Estimates from a network trained on simulations for possibly hypothetical materials.

Ba2Mn(AsS4)2 in #2 was studied in ML-r2SCAN+U, where its hole DOS mass mdh equals 6.0 m_e.
Within ML-r2SCAN+rVV10, K3Ca3MgTl2Br13 in #65 is found to have a hole DOS mass mdh of 3.90 m_e.